Approximate values from a learned model:

formula & theory & remark & result \\
\hline
melt-quenched amorphous Ga–As–Te–Se (23 at.% Ga, 19 at.% As, 12 at.% Te and 46 at.% Se) & ML-r2SCAN+D3 & a learned potential made the glass & formation energy -0.3 eV/atom \\
RhAs on AlGaSb2(110) & ML-r2SCAN with HSE06 band edges & this method failed a lab check & Schottky barrier height for electrons 0.5 eV \\